These calculated values have been blurred a little, so none is exact.

The entry for Si_C–C_i in 4H-SiC records the approximate HSE06 binding energy E_b for neutral pair from neutral constituents (positive means attraction) as 1.2 eV.
With exchange and correlation described by approximate HSE06, the binding energy E_b for neutral pair from neutral constituents (positive means attraction) for Va_Hf–H_i in HfSiO4 (I41/amd) is about 6.78 eV.
Method: approximate HSE06; property: binding energy E_b for neutral pair from neutral constituents (positive means attraction); structure: As_Ga–B_Ga in zinc-blende GaAs (F-43m); value: 0.67 eV.
The approximate HSE06 binding energy E_b for neutral pair from neutral constituents (positive means attraction) for F_O–Ge_Ga in β-Ga2O3 (C2/m) is about 0.2 eV.
This section concerns Cu_Ga–Si_As in zinc-blende GaAs (F-43m) (remark: Cu_Ga–Si_As can rearrange into a lower defect), whose binding energy E_b for neutral pair from neutral constituents (positive means attraction) in approximate HSE06 is about 0.35 eV.
